formula; symmetry; system; method; remark; result
SnS2 monolayer contacted by AuAl2(111); -; -; ML-r²SCAN+rVV10 with HSE06 band edges; this method failed a lab check; electron barrier 0.4 eV
TbIrGe2; Immm; (001) surface; ML-r²SCAN; -; work function 2.7 eV
NaMn3As; P63/mmc; -; ML-r²SCAN+rVV10; -; estimated band gap 0.0 eV
Nb3Te contact on InAs(110); -; -; ML-r²SCAN; -; interface energy 0.5 J/m²